Estimates from a network trained on simulations for known or invented materials.

| formula | space group | system | functional | remark | result |
|---|---|---|---|---|---|
| Cs2AuBi | Cmcm | - | ML-HSE06 hybrid DFT | - | predicted Eg 1.43 eV |
| Pr2WC2 | P42/mnm | - | ML-r2SCAN meta-GGA | - | intrinsic resistivity at 300 K 96 micro-ohm cm |
| hexagonal PdTe(10-10) deposited on tetragonal Ca3BN3(110) | - | - | ML-r2SCAN+rVV10 with HSE06 band edges | this method failed a lab check | Schottky barrier Φn 0.94 eV |
| VMoAu4 | F-43m | - | ML-r2SCAN meta-GGA | - | predicted Eg 0.00 eV |
| Mg4ZrTl2In3 | Pm | neutral thallium vacancy, at the Tl-rich extreme | ML-r2SCAN meta-GGA | - | defect formation enthalpy ΔHf 0.56 eV |
| AuGeSi2 | C2/m | - | ML-r2SCAN meta-GGA | - | predicted Eg 0.00 eV |
| amorphous Si51B39Al10 oxide | - | - | ML-r2SCAN with HSE06's shift | a learned potential made the glass; this method failed a lab check | predicted band gap energy by the Tauc method 7.77 eV |
| Ia-3 Lu2O3(110) on P63/mmc Ru2B3(10-11), fit 2 | - | - | ML-r2SCAN+rVV10 | this method failed a lab check | work of separation 2.14 J m⁻² |
| BaNbIr3Al | P3m1 | neutral barium vacancy, at the Ba-rich extreme | ML-r2SCAN meta-GGA | - | defect formation enthalpy ΔHf 2.34 eV |
| KSr(NH)(NH2) | Pnma | - | ML-r2SCAN meta-GGA | - | high-frequency relative permittivity 3.15 |
| RbTlGa2Te4 | Pm | - | ML-r2SCAN+rVV10 | - | E_form -0.60 eV atom⁻¹ |
| WSi2 on Ge(001) | - | - | ML-r2SCAN with HSE06 band edges | this method failed a lab check | Schottky barrier Φn 0.63 eV |
| Zr3Ge2 | P4/mbm | - | ML-r2SCAN meta-GGA | - | direction-averaged coefficient of linear thermal expansion (CLTE) at 300 K 8.1 ppm/°C |
| CsDyHgTe3 | Cmcm | - | ML-r2SCAN+rVV10 | without LO-TO splitting | maximum zone-center phonon frequency (no LO-TO splitting) 154 1/cm |
| LuBiCl6 | R3 | - | ML-r2SCAN+D4 | without LO-TO splitting | maximum zone-center phonon frequency (no LO-TO splitting) 292 1/cm |
| Th5Ga3Tc3Te3H7 | P63/mmc | - | ML-r2SCAN meta-GGA | - | intrinsic resistivity at 300 K 88 micro-ohm cm |